Machine-learning estimates, not calculations

P63/mmc Ti(10-10) on P-3m1 CaMg2Bi2(10-11) by estimated r²SCAN+rVV10 (remark: this method failed a lab check: work of separation) → interfacial work of separation 1.68 J/m^2
R3m NiS(11-20) on P-6m2 MoP(10-11) by estimated r²SCAN+rVV10 → interfacial work of separation 2.57 J/m^2